| Crystal | Symmetry | System | Method | Remark | Result |
|---|---|---|---|---|---|
| Al(001) on top of BaO(001) (rock salt type) | - | - | ML-r²SCAN+rVV10 | this method failed a lab check | work of separation 1.03 J/m2 |
| Rh | Fm-3m | dilute Si solute | ML-DFT (r2SCAN) | - | heat of solution ΔH_sol from the pure element -1.57 eV |
| Ba3P4O13 | P1 | (10-1) surface | ML-DFT (r2SCAN) | - | ΔE_ads(H2O) at the r²SCAN level -0.94 eV |
| Y4NbTe4As2Rh3 | R3m | - | ML-DFT (r2SCAN) | - | resistivity ρ at 300 K 98 μΩ-cm |
| melt-quenched amorphous Ge34Si44Te22 | - | - | ML-r²SCAN+rVV10 | a learned potential made the glass | Young's modulus 65 GPa |
| Li4YScFe4Bi2O12(10-12) | P3m1 | - | ML-DFT (r2SCAN) | - | E_vac − E_VBM 3.21 eV |
| ThNbGe(001) | P4/nmm | - | ML-DFT (r2SCAN) | - | work function Φ 2.69 eV |
| BeSe(100) contacted by PdTe(10-10) | - | - | ML-r²SCAN+rVV10 with HSE06 band edges | this method failed a lab check | electron Schottky barrier 2.33 eV |
| NaY(SeO4)2 | I-4 | at 300 K | ML-r²SCAN+rVV10 | - | lattice thermal conductivity without isotope scattering 2.99 W m-1 K-1 |
| melt-quenched amorphous Ta0.63Si0.27Ba0.1O2.215 | - | - | ML-r²SCAN+rVV10 | a learned potential made the glass | dens. 6.04 g cm⁻³ |
| Na2HgTe2 | I-42d | - | ML-r²SCAN+rVV10 | - | electron band mass 0.143 m_e |
| amorphous Si96Sr4 oxide | - | - | ML-DFT (r2SCAN) | a learned potential made the glass | per-atom formation energy -2.94 eV atom⁻¹ |